{"formula": "La3AgSiTe7", "sg": "#173", "xc": "ML-r2SCAN+rVV10", "incompressibility [GPa]": 46}
{"formula": "CdGaAsS", "sg": "#164", "xc": "ML-r2SCAN+rVV10", "incompressibility [GPa]": 63}